Estimates from a network trained on simulations for possibly hypothetical materials (not first-principles results)

Calculations on the Al_Ga defect in orthorhombic AgGaTeSe (space group No. 24) with an ML model of the study of a defect (r2SCAN+rVV10, against HSE06's band edges) (remark: further charges may be stable) yield a ΔE_f of the defect at midgap under optimal growth conditions for its formation of 0.08 eV.
With ML-r2SCAN+rVV10, we obtain for the interface between Mo(110) and calcite-type CaCO3(10−14) (remark: this method failed a lab check) a W_sep of 0.86 J/m^2.
With ML-DFT (r2SCAN), we obtain for hexagonal Fe3SbAs2 (space group No. 191) a predicted energy gap of 0.00 eV.
With ML-hybrid DFT (HSE06), we obtain for Mg8InGa2 (space group C2/m) a predicted energy gap of 0.00 eV.